hexagonal Pt₂SbSe₂ (P6₃/mmc) by ML-r2SCAN+rVV10 -> plasma frequency 4.02 eV
monoclinic La₄BRhC₂ (C2/m) by ML-r2SCAN+rVV10 -> plasma frequency 2.66 eV
monoclinic Pd₂ZnAg₈ (C2/m) by ML-r²SCAN -> plasma frequency 7.04 eV
triclinic Al₄Ga₂Bi₃ (P-1) by ML-r2SCAN+rVV10 -> plasma frequency 6.10 eV
tetragonal Sr₃CdO (P4/mmm) by ML-r²SCAN -> plasma frequency 3.07 eV
La12Si4Sb5P (Cmce) by ML-r2SCAN+rVV10 -> plasma frequency 1.14 eV
hexagonal Zr₆PtAl₂ (P-62m) by ML-r²SCAN -> plasma frequency 3.73 eV
tetragonal Zr₂CrZn (P4/mmm) by ML-r²SCAN -> plasma frequency 3.52 eV
orthorhombic Fe₂CuAg₄HS₈ (Pmm2) by ML-r²SCAN -> plasma frequency 1.38 eV
hexagonal La₃Pd₁₃B₂ (P6/mmm) by ML-r²SCAN -> plasma frequency 3.10 eV
tetragonal SmIn₂Ga₁₀Co₁₂ (P4/mmm) by ML-r²SCAN -> plasma frequency 3.26 eV
trigonal BaSrMg₂In₂ (P-3m1) by ML-r²SCAN -> plasma frequency 2.97 eV
rhombohedral Pd₄Rh₂PtIn (R-3m) by ML-r²SCAN -> plasma frequency 4.46 eV
monoclinic Sr₃PtZn (P2₁/m) by ML-r²SCAN -> plasma frequency 2.57 eV
Au7AlP2 (I4/mmm) by ML-r²SCAN -> plasma frequency 5.46 eV
hexagonal Ti₂V₂GaC₃ (P6₃/mmc) by ML-r²SCAN -> plasma frequency 2.68 eV
hexagonal Mo₄GaSiC₂ (P-6m2) by ML-r²SCAN -> plasma frequency 4.86 eV
orthorhombic LaNi₂ZnAl₄ (Immm) by ML-r²SCAN -> plasma frequency 4.54 eV
monoclinic Sr₈PdCu₂ (C2/m) by ML-r²SCAN -> plasma frequency 2.12 eV
orthorhombic Ta₄Sn₂C (Pbam) by ML-r²SCAN -> plasma frequency 3.51 eV
orthorhombic Li₃CaMgGe₄ (Amm2) by ML-r²SCAN -> plasma frequency 4.48 eV
orthorhombic Y₂CoIn₆ (Cmmm) by ML-r²SCAN -> plasma frequency 3.52 eV
Ba3Ca3La18Mg10Sn2 (Pmmn) by ML-r²SCAN -> plasma frequency 1.46 eV
Fe3Bi4Zn (Pmmm) by ML-r²SCAN -> plasma frequency 3.38 eV
Lu5ScTa2N7 (R-3m) by ML-r²SCAN -> plasma frequency 3.88 eV
Mg16Al3Ga4Ag (Amm2) by ML-r²SCAN -> plasma frequency 4.58 eV
trigonal Ca₃YMg₂C₆P₄ (P3m1) by ML-r²SCAN -> plasma frequency 2.86 eV
monoclinic Hf₂NbV₂B₆ (C2/m) by ML-r²SCAN -> plasma frequency 3.16 eV
hexagonal V₃MoN₄ (P6₃/mmc) by ML-r2SCAN, from the Fermi surface -> mean plasma frequency 3.54 eV
tetragonal Ca₂PtZn₄Si₃ (P-4m2) by ML-r²SCAN -> plasma frequency 4.50 eV
Pd2PtGa8 (C2/m) by ML-r²SCAN -> plasma frequency 5.21 eV
Mn4Zn24GaFe4 (C2) by ML-r²SCAN -> plasma frequency 2.73 eV